Au<sub>7</sub>Ga<sub>2</sub>In<sub>5</sub>Mg<sub>2</sub>Sn<sub>2</sub> (Pm) by ML-r²SCAN → predicted band-gap energy 0.00 eV
Co<sub>2</sub>GeZn<sub>2</sub> (I-4) by ML-r²SCAN → E<sub>f</sub> 0.03 eV per atom
BaAg10Zn2 (Fmmm) by ML-r²SCAN → bulk modulus B 78 GPa
ZnTe (110)/Y<sub>5</sub>Ge<sub>3</sub> interface by ML-r2SCAN with HSE06 band edges (remark: this method failed a lab check) → n-type barrier height 0.63 eV
InIrMg<sub>2</sub>O<sub>6</sub> (R3) by ML-r²SCAN → valence-band hole effective mass 4.4 m_0
KCuMgTe2 (P3m1), carriers: electrons by ML-HSE06 with spin-orbit coupling where it matters → electron effective mass m* 0.180 m_0
AuInOS (P2<sub>1</sub>/c) by ML-HSE06 → predicted band-gap energy 1.34 eV
I<sub>4</sub>In<sub>2</sub>Mg (P4<sub>2</sub>/mbc) by ML-r²SCAN → E<sub>f</sub> -0.78 eV per atom
Cd<sub>3</sub>F<sub>6</sub>HfO<sub>2</sub> (R-3m) by ML-HSE06 → predicted band-gap energy 4.06 eV
As<sub>4</sub>Ca<sub>3</sub>In<sub>2</sub> (C2/c), native As interstitial (As<sub>i</sub>) by ML-HSE06 (remark: further charges may be stable) → (0/−) acceptor level above the valence band 0.32 eV
Zr4BC (C2) by ML-r²SCAN → bulk modulus B 126 GPa
Ba<sub>8</sub>K<sub>7</sub>NaNb<sub>8</sub>S<sub>32</sub> (P1) by ML-HSEsol → E<sub>f</sub> -1.58 eV per atom
a-Si–P–In–O–N (28.2 at.% Si, 6.7 at.% P, 2.2 at.% In, 35.9 at.% O and 27 at.% N) by ML-r²SCAN (remark: a learned potential made the glass) → static relative permittivity ε<sub>r</sub> 6.45
Rh(001) on In2O3(11−20) (corundum structure) by ML-r2SCAN+rVV10 (remark: this method failed a lab check) → ideal work of separation 2.14 J m⁻²
KErS<sub>2</sub> (10-14)/SrSnO<sub>3</sub> (010) interface by ML-r2SCAN+rVV10 with HSE06 band edges (remark: 4f levels left out) → valence band lineup (KErS<sub>2</sub> measured from SrSnO<sub>3</sub>) 1.92 eV
Cu3Ga3SbSi2O14 (P321) by ML-G0W0 with spin-orbit coupling → predicted band-gap energy 3.96 eV